AgTcF5 in C2/c, #15 was studied in ML-r2SCAN shifted to the HSE06 gap, where its birefringence Δn at 589 nm equals 0.137.